- MgHf4InN2 in P-6m2: ML-r²SCAN worst-axis resistivity scaling figure of merit ρ0 × λ 36.8 ×10⁻¹⁶ Ω m²